Estimates from a network trained on simulations for possibly hypothetical materials (not simulated directly)

Task: estimate the ML-HSE06 with spin–orbit coupling result for the InP/GaAsP (68.75% P) heterojunction on InP(001) (remark: this method failed a lab check).
Answer: ΔEc (second layer relative to the first layer) 0.1 eV

Q: What does ML-DFT-HSE06 give for the point defect V_{Zn} in ordered Cd0.2Zn0.8Te [I-4m2] (remark: further charges may be stable)?
A: The (+/0) CTL above the VBM is 0.0 eV.